Calculated results with some random noise added

Within approximate DFT-HSE06, the Mg_Hf–W_Hf center in baddeleyite-type HfO₂ is found to have a binding energy (positive if they attract) (Mg_Hf(-2) + W_Hf(0) → Mg_Hf–W_Hf(-2)) of 0.27 eV.